Estimated by a model fitted to DFT

ML-estimated r2SCAN+rVV10 predicts that a tetragonal KAgO(101)/orthorhombic silicon diselenide (100) junction has a work of separation of 0.31 J m⁻².
ML-estimated r2SCAN+rVV10 gives V(110) on VC(001) (rock salt structure) (remark: this method has passed no lab check, and failed one on pairs that react) a work of separation of 4.83 J m⁻².
ML-estimated r2SCAN+rVV10 predicts that Al₃Sc(111) on a cobalt disilicide (111) (fluorite structure) substrate (remark: this method has passed no lab check, and failed one on pairs that react) has a work of separation of 2.7 J m⁻².
ML-estimated r2SCAN+rVV10 gives P4/mmm MnPt(101) on P-3m1 Ta2C(0001) a work of separation of 4.67 J m⁻².
ML-estimated r2SCAN+rVV10 gives a hexagonal beryllium(0001)/cubic niobium carbide (100) junction a work of separation of 2.16 J m⁻².
ML-estimated r2SCAN+rVV10 predicts that a tetragonal copper(I) sulfide (101)/rhombohedral Ba₃Nb₂O₈(011̄2) junction has a work of separation of 0.52 J m⁻².
ML-estimated r2SCAN+rVV10 predicts that I4/mmm NbPd3(001) on Pm-3m TbZn(100) has a work of separation of 3.8 J m⁻².
ML-estimated r2SCAN+rVV10 gives a tetragonal Ti₅Si₄(100)/orthorhombic Ta₅B₆(010) junction a work of separation of 4.57 J m⁻².
ML-estimated r2SCAN+rVV10 gives a bcc lithium(100)/tetragonal zinc diphosphide (001) junction (remark: this method failed a lab check: work of separation) a work of separation of 1.64 J m⁻².
ML-estimated r2SCAN+rVV10 gives a hexagonal vanadium phosphide (101̄0)/cubic gallium antimonide (110) junction (remark: this method failed a lab check: work of separation) a work of separation of 1.3 J m⁻².
ML-estimated r2SCAN+rVV10 predicts that P-3m1 Co2AlSi2(0001) on Im-3m Li(110) has a work of separation of 2.51 J m⁻².
ML-estimated r2SCAN+rVV10 predicts that a cubic PtSn₂(111)/trigonal BaMg₂As₂(0001) junction (remark: this method failed a lab check: work of separation) has a work of separation of 1.34 J m⁻².
ML-estimated r2SCAN+rVV10 predicts that a hcp osmium(0001)/trigonal lanthanum oxide (0001) junction (remark: this method failed a lab check: work of separation) has a work of separation of 1.22 J m⁻².
ML-estimated r2SCAN+rVV10 gives a hexagonal magnesium(101̄1)/TiSi2-type RuAl₂(001) junction (remark: this method failed a lab check: work of separation) a work of separation of 2.1 J m⁻².
ML-estimated r2SCAN+rVV10 gives Pnma PtSi(011) on P63/mmc Be(10-10) a work of separation of 2.63 J m⁻².
ML-estimated r2SCAN+rVV10 gives C2/c MgGeO3(11-1) on P-3m1 MgBr2(0001) a work of separation of 0.28 J m⁻².
ML-estimated r2SCAN+rVV10 gives Fd-3m LaRh2(110) on Fm-3m PtIn2(110) a work of separation of 2.49 J m⁻².
ML-estimated r2SCAN+rVV10 predicts that a rhombohedral NaInS₂(101̄4)/cubic ScAuSn(110) junction has a work of separation of 1.03 J m⁻².
ML-estimated r2SCAN+rVV10 gives a hexagonal gallium nitride (101̄0)/tetragonal rubidium tetrafluoroaluminate (001) junction a work of separation of 0.25 J m⁻².
ML-estimated r2SCAN+rVV10 gives a chalcopyrite copper indium telluride (110)/orthorhombic germanium monosulfide (100) junction a work of separation of 0.26 J m⁻².
ML-estimated r2SCAN+rVV10 predicts that a tetragonal potassium tetrafluoroaluminate (001)/tetragonal Rb₂CaH₄(001) junction has a work of separation of 0.25 J m⁻².
ML-estimated r2SCAN+rVV10 predicts that a tetragonal titanium hydride (112)/cubic Ir₃Ge₇(110) junction has a work of separation of 2.37 J m⁻².
ML-estimated r2SCAN+rVV10 predicts that a cubic barium zirconate (100)/orthorhombic PtGeSe(010) junction has a work of separation of 0.69 J m⁻².
ML-estimated r2SCAN+rVV10 gives a cubic BaNbO₃(110)/perovskite calcium stannate (010) junction (remark: this method failed a lab check: work of separation) a work of separation of 1.99 J m⁻².
ML-estimated r2SCAN+rVV10 predicts that P6/mmm LaGa2(0001) on P-3m1 Sb2Te(0001) has a work of separation of 2 J m⁻².
ML-estimated r2SCAN+rVV10 predicts that a bcc radium(100)/pyrochlore calcium pyrotantalate (100) junction (remark: this method failed a lab check: work of separation) has a work of separation of 1.13 J m⁻².
ML-estimated r2SCAN+rVV10 predicts that a cubic titanium nitride (100)/hexagonal LaGa₂(101̄2) junction has a work of separation of 1.58 J m⁻².
ML-estimated r2SCAN+rVV10 predicts that a β-Ta₂N(0001)/fcc actinium(111) junction has a work of separation of 2.95 J m⁻².
ML-estimated r2SCAN+rVV10 predicts that a monoclinic Ta₆S(101̄)/rhombohedral calcium cyanamide (011̄2) junction (remark: this method failed a lab check: work of separation) has a work of separation of 1.07 J m⁻².
ML-estimated r2SCAN+rVV10 predicts that a cubic tetrairon nitride (100)/ε-GaSe(0001) junction (remark: this method failed a lab check: work of separation) has a work of separation of 1.34 J m⁻².
ML-estimated r2SCAN+rVV10 gives a tetragonal copper(I) sulfide (102)/tetragonal Ba₂ZnN₂(101) junction a work of separation of 0.75 J m⁻².
ML-estimated r2SCAN+rVV10 predicts that P4/mbm Ta3B2(111) on Fm-3m Th(100) has a work of separation of 3.55 J m⁻².